Machine-learning estimates for materials that may not exist (not calculations):

Formula; Theory; Remark; Result
SrSnO3/LaAl0.75Lu0.25O3 heterostructure on a (001) SrTi0.25Ge0.75O3 substrate; an ML model of a dielectric-dependent hybrid+SOC; this method failed a lab check; valence band step from LaAl0.75Lu0.25O3 to SrSnO3 -1.0 eV
NaTa0.25Nb0.75O3/Ba0.5Ca0.5Sn0.25Ge0.75O3 heterostructure on a (001) AgTa0.25Nb0.75O3 substrate; an ML model of a dielectric-dependent hybrid+SOC; this method failed a lab check; valence band step from Ba0.5Ca0.5Sn0.25Ge0.75O3 to NaTa0.25Nb0.75O3 0.0 eV
SrGeO3/KTaO3 heterostructure on a (001) KTaO3 substrate; an ML model of a dielectric-dependent hybrid+SOC; this method failed a lab check; valence band step from KTaO3 to SrGeO3 0.5 eV
SrZr0.75Ge0.25O3/PbSn0.5Ti0.5O3 on LaScO3(001); an ML model of a dielectric-dependent hybrid+SOC; this method failed a lab check; valence band step from PbSn0.5Ti0.5O3 to SrZr0.75Ge0.25O3 -1.2 eV
β-Al0.5In0.5GaO3/β-Ga2O3 heterostructure on a (−201) β-Ga2O3 substrate; an ML model of a dielectric-dependent hybrid+SOC; this method failed a lab check; valence band step from β-Ga2O3 to β-Al0.5In0.5GaO3 0.4 eV
β-Al1.25In0.25Ga0.5O3/β-Al2O3 heterostructure on a (010) β-Ga2O3 substrate; an ML model of a dielectric-dependent hybrid+SOC; this method failed a lab check; valence band step from β-Al2O3 to β-Al1.25In0.25Ga0.5O3 0.0 eV
β-AlIn0.5Ga0.5O3/β-(Al0.75Ga0.25)2O3 heterostructure on a (001) β-Al1.5In0.25Ga0.25O3 substrate; an ML model of a dielectric-dependent hybrid+SOC; this method failed a lab check; valence band step from β-Al1.5Ga0.5O3 to β-AlIn0.5Ga0.5O3 0.4 eV
LaScO3/Sr0.5Pb0.5SnO3 heterostructure on a (001) K0.5Ag0.5TaO3 substrate; an ML model of a dielectric-dependent hybrid+SOC; this method failed a lab check; valence band step from Sr0.5Pb0.5SnO3 to LaScO3 -0.5 eV
LaAl0.25Y0.75O3/Sr0.5Pb0.5SnO3 heterostructure on a (001) SrZrO3 substrate; an ML model of a dielectric-dependent hybrid+SOC; this method failed a lab check; valence band step from Sr0.5Pb0.5SnO3 to LaAl0.25Y0.75O3 -0.3 eV
LaIn0.25Lu0.75O3/CaZr0.5Ge0.5O3 heterostructure on a (001) BaSnO3 substrate; an ML model of a dielectric-dependent hybrid+SOC; this method failed a lab check; valence band step from CaZr0.5Ge0.5O3 to LaIn0.25Lu0.75O3 0.7 eV
Sr0.5Pb0.5Zr0.25Ti0.75O3/NaSbO3 heterostructure on a (001) LaScO3 substrate; an ML model of a dielectric-dependent hybrid+SOC; this method failed a lab check; valence band step from NaSbO3 to Sr0.5Pb0.5Zr0.25Ti0.75O3 1.4 eV
LaAl0.75Sc0.25O3/LaGa0.5Sc0.5O3 on BaSn0.25Ti0.75O3(001); an ML model of a dielectric-dependent hybrid+SOC; this method failed a lab check; valence band step from LaGa0.5Sc0.5O3 to LaAl0.75Sc0.25O3 0.0 eV